A fitted model's guesses for possibly hypothetical materials.

crystal	space group	theory	refractive index
Sr2ZnSi2O7 (strontium zinc silicate)	P-42_1m	ML-r2SCAN0, of the electrons alone, at long wavelengths	1.63